Co₂ScAlSe₄ (cobalt scandium aluminum selenide) [No. 81]
functional: ML-r2SCAN
highest piezoelectric harvester figure of merit: 0.60 GPa

intermetallic Sr₂BaPt₂ [No. 71]
functional: ML-r2SCAN
resistivity–mean free path product along the best axis: 23.2 ×10⁻¹⁶ Ω m²

CuNp₃SiS₇ [No. 173]
functional: ML-r²SCAN shifted to the HSE06 gap
refractive index perpendicular to the c axis at 589 nm: 2.95

Ni₂ZnTeO₆ [No. 58]
functional: ML-r²SCAN+U
normalized volume derivative of the magnetic moment, (V/M)(dM/dV): 0.04

Rh₃Pd₃Hg₄Ni₂Co₂Ba₂ [No. 71]
functional: ML-r2SCAN
V/N: 19.2 A^3/atom

Cd₂HgTeS₂ [No. 36]
functional: ML-r²SCAN and r²SCAN+rVV10
refractive index n: 2.70

intermetallic CaNb₃Pt₂ [No. 191]
functional: ML-r2SCAN
R(550 nm): 57.6 %

Ba₂Sc₂Te₅ (barium scandium telluride) [No. 63]
functional: ML-r2SCAN
vibrational free energy F_vib at T = 100 K: 10.4 meV/atom